About these data: all values are estimated by a machine-learned model of the named method and are neither calculated nor measured. Some random noise has been added.

For one Pt atom in an interstitial position in the interfacial region of Ir2Si (Co2Si type)/Ge(001) (remark: an idealized interface), we find the surrogate r2SCAN segregation energy (minimum dopant energy over interface sites minus its energy within the semiconductor) to be about -2.0 eV.
In this work, the segregation energy (minimum dopant energy over interface sites minus its energy within the semiconductor) for an extra Cu atom between lattice sites at an interface site in the V3Si/Si(110) stack (remark: an idealized interface) at the surrogate r2SCAN level is -1.4 eV.
The value we adopt for the surrogate r2SCAN interface segregation energy of Se at a site normally held by Ge sitting between the Eu film and the Ge(001) surface (remark: an idealized interface) is -4.12 eV.
The surrogate r2SCAN prediction for the minimum segregation energy (interface minus semiconductor interior, at the most favourable site) of an interstitial Cr atom where Ni (fcc) meets SiGe(110) (remark: an idealized interface) is -1.5 eV.
Result for the C-on-Si substitution at the Ga/SiGe(110) interface (remark: an idealized interface), surrogate r2SCAN level, interface segregation energy (lowest-energy interface site minus semiconductor bulk site): -1.27 eV.
Based on surrogate r2SCAN, the energy of segregation (dopant at the optimal interface site minus dopant in the semiconductor) for Ir on Si(111) with an extra B atom between lattice sites at the interface (remark: an idealized interface) is estimated at -3.6 eV.
The interfacial segregation energy obtained with surrogate r2SCAN for Mg at a site normally held by Ge where LaSi meets Ge(001) (remark: an idealized interface) is -1.7 eV.
The segregation energy (energy change on moving the dopant from inside the semiconductor to its most stable interface site) obtained with surrogate r2SCAN for one N atom in an interstitial position at the junction of Nb and Si(001) (remark: an idealized interface) is -2.3 eV.
Estimated segregation energy per dopant atom for a single Mo interstitial at the interface that Si(001) forms with Sc (remark: an idealized interface) (surrogate r2SCAN): -2.1 eV.
Next is substitutional Mg on the Si site at the interface of amorphous Lu0.8Ti0.2O1.6 on Si(001) (remark: an idealized interface; a learned potential made the glass), where surrogate r2SCAN puts the dopant segregation energy (best interface site relative to the semiconductor interior, negative if the interface is preferred) at about -1.53 eV.
The surrogate r2SCAN data give the interfacial segregation energy (energy at the preferred interface site, taking the semiconductor interior as zero) for the As_Si substitutional defect located at the Si(110)/ZrMo2 (relaxed from COD 1522745) boundary (remark: an idealized interface) as -1.5 eV.
The short answer is that the surrogate r2SCAN best-site segregation energy (interface minus semiconductor interior) for one C atom in an interstitial position at the interface of ZrSi on Si(110) (remark: an idealized interface) is -2.10 eV.
[surrogate r2SCAN] The interface segregation energy (referenced to the dopant inside the semiconductor, negative if the best interface site attracts it) for a single Na interstitial at the junction of TaNi2 (relaxed from COD 1522278) and Ge(111) (remark: an idealized interface) is about -1.10 eV.
Entry for YAs on Si(001) with a substitutional Sb atom at the interface (remark: an idealized interface): surrogate r2SCAN segregation energy (final minus initial energy as the dopant leaves the semiconductor interior for the best interface site) = -1.8 eV.
The surrogate r2SCAN prediction for the interfacial segregation energy (energy at the preferred interface site, taking the semiconductor interior as zero) of Be on a host lattice site in the interfacial region of Zr5Ge3/SiGe(001) (remark: an idealized interface) is -1.4 eV.
In the surrogate r2SCAN description of Co at an interstitial site sitting between the WGe2 film and the Si(110) surface (remark: an idealized interface), the dopant segregation energy is -1.83 eV.
The surrogate r2SCAN value of the segregation energy per dopant atom for substitutional Te on the Si site where Na meets Si(001) (remark: an idealized interface) is about -3.4 eV.
Evaluating the bulk-to-interface segregation energy for Al occupying one Si site at the interface between Sc and Si(001) (remark: an idealized interface) with surrogate r2SCAN gives -1.1 eV.
